However they are worded, all statements below give machine-learned estimates of the named method's results, not calculations or measurements. Some random noise has been added.

The binding energy (positive if they attract) (between neutral defects) that estimated HSE06 assigns to a pair made of a chlorine substitutional on phosphorus and a zinc substitutional on gallium (Cl(P)–Zn(Ga)) in zincblende gallium phosphide (#216) is 2.13 eV.
If you need the work of separation (relaxed separated slabs minus the joined interface, per unit area, with the impurity on its preferred side) for OsB2(110) (ruthenium diboride structure) coated with Tl(0001), with 7.5 Cl atoms per square nanometre at the boundary (remark: this method has passed no lab check, and failed one on pairs that react), estimated r2SCAN+rVV10 gives 0.3 J/m².
For the sequential binding energy (energy with which the preformed neutral cluster holds one further neutral interstitial) of a single Ru interstitial held at a vacant site bordered by four Bi in substitutional positions in diamond-cubic Ge (Fd-3m), estimated HSE06 yields 0.7 eV.
The table lists the estimated HSE06 binding energy E_b (isolated defects minus complex) for neutral defects for Y on Si's site next to Zn on Si's site in zinc-blende SiGe (F-43m, an ordered alloy) as about 0.8 eV.
